Machine-learning estimates, not calculations

surrogate r2SCAN+rVV10 run on Pm-3m HoTl(100) on P63/mmc La(0001) finished: work of separation = 2.2 J/m²
surrogate r2SCAN+rVV10 run on rhombohedral KNdTe2(10-14) with a η′-Cu6Sn5(100) overlayer (remark: this method failed a lab check: work of separation) finished: work of separation = 0.66 J/m²
surrogate r2SCAN+rVV10 run on chalcopyrite CaGeN2(110) with a trigonal HfTe2(0001) overlayer (remark: this method failed a lab check: work of separation) finished: work of separation = 0.42 J/m²
surrogate r2SCAN+rVV10 run on cubic YIr2(100) with a cubic ScAl3(110) overlayer finished: work of separation = 3.85 J/m²
surrogate r2SCAN+rVV10 run on cubic SiC2N4(100) with a tetragonal NbAs(001) overlayer (remark: this method failed a lab check: work of separation) finished: work of separation = 2.67 J/m²
surrogate r2SCAN+rVV10 run on orthorhombic KO(010) with a cubic Pd13Te3(100) overlayer (remark: this method failed a lab check: work of separation) finished: work of separation = 0.92 J/m²
surrogate r2SCAN+rVV10 run on cubic CsCl(110) with a PbFCl-type LaSF(001) overlayer finished: work of separation = 0.31 J/m²
surrogate r2SCAN+rVV10 run on anti-ThCr2Si2-type La2BiO2(101) with a fcc Au(100) overlayer finished: work of separation = 1.53 J/m²
surrogate r2SCAN+rVV10 run on B1 KI(110) with a cubic Cs2TeCl6(110) overlayer finished: work of separation = 0.28 J/m²
surrogate r2SCAN+rVV10 run on Cmcm Pd3S(111) on Pm-3m TbHg(110) finished: work of separation = 3.12 J/m²
surrogate r2SCAN+rVV10 run on trigonal Li2CeP2(10-11) with a L10 NbIr(101) overlayer (remark: this method failed a lab check: work of separation) finished: work of separation = 2.43 J/m²
surrogate r2SCAN+rVV10 run on CoAl(110)/calcium hexaboride-structured LaB6(111) (remark: this method has passed no lab check, and failed one on pairs that react) finished: work of separation = 2.19 J/m²
surrogate r2SCAN+rVV10 run on cubic TlBr(110) with a fcc Au(111) overlayer (remark: this method failed a lab check: work of separation) finished: work of separation = 0.67 J/m²
surrogate r2SCAN+rVV10 run on palmierite-type Sr3V2O8(0001) with a cubic SrTl(111) overlayer (remark: this method failed a lab check: work of separation) finished: work of separation = 1.46 J/m²
surrogate r2SCAN+rVV10 run on Pmna PdP2O6(010) on Fm-3m SrS(100) finished: work of separation = 0.73 J/m²
surrogate r2SCAN+rVV10 run on double perovskite Ca3WO6(001) with a monoclinic HfTe3(001) overlayer (remark: this method failed a lab check: work of separation) finished: work of separation = 0.47 J/m²